# Properties predicted by machine learning

When glassy Si–La–Ti–O (18.6 at.% Si, 10.2 at.% La, 6.3 at.% Ti and 65 at.% O) is calculated with ML-r²SCAN+rVV10 (remark: a learned potential made the glass), the formation energy is -3.29 eV atom⁻¹.

When the (010) surface of Ca4Ga7AlO16 (Pmn21) is calculated with ML-r2SCAN, the E_vac − E_VBM is 6.29 eV.

We ran ML-r²SCAN+rVV10 on La9Ti3Sn3Bi23 (P-3m1) and found that its predicted energy band gap is 0.00 eV.

We ran ML-RPBE on a (110) slab of CoNiZnSn (F-43m) and found that its E_ads(S) from RPBE is -1.39 eV.

When Hf6SO6N6 (R-3) is calculated with ML-r2SCAN, the bulk modulus B is 223 GPa.

We ran ML-PBEsol on a (001) slab of Ru3Si (Cmcm) and found that its vacuum work function is 4.80 eV.

When Ni4PdCu4 (I4/mmm) is calculated with ML-r2SCAN, the formation energy per atom is 0.06 eV atom⁻¹.

When the interface of InAs with MgS0.625Te0.375, (001) orientation, at the in-plane lattice constant of In0.875Ga0.125As is calculated with ML-HSE06+SOC (remark: this method failed a lab check), the valence band discontinuity ΔEv (positive if higher in InAs) is 0.96 eV.